{"compound": "lanthanum holmium sulfide LaHoS₃", "space_group": "#11", "system": "interstitial H atom (Hᵢ), growth conditions giving the lowest defect formation energy", "method": "ML-r2SCAN with HSE06 band edges", "remark": "further charges may be stable", "formation energy for E_F in the middle of the band gap [eV]": 0.71}
{"compound": "calcium lanthanum selenide Ca₂La₂Se₅", "space_group": "#164", "method": "ML-r2SCAN+rVV10", "isotopically pure average lattice thermal conductivity at 300 K (r2SCAN, BTE) [W/(m K)]": 3.4}
{"compound": "bismuth indium tin bromide BiInSnBr₆", "space_group": "#163", "method": "ML-HSE06", "estimated band gap [eV]": 2.10}
{"compound": "As₈PaSi₁₄Zr₇(10-2) slab", "space_group": "#6", "method": "ML-r²SCAN", "E_vac − E_F [eV]": 4.49}
{"compound": "AsNaO₆Te", "space_group": "#150", "method": "ML-r2SCAN+rVV10", "bulk modulus B [GPa]": 88}
{"compound": "potassium calcium cerium bromide KCaCeBr₆", "space_group": "#163", "method": "ML-r2SCAN+rVV10", "formation energy [eV atom⁻¹]": -2.19}
{"compound": "Bi₂O₅S₂Zr₂", "space_group": "#139", "method": "ML-r²SCAN", "bulk modulus B [GPa]": 124}
{"compound": "Br₃Cl₃ISTa₃", "space_group": "#8", "method": "ML-DD-r2SCANH with spin-orbit coupling", "estimated band gap [eV]": 1.88}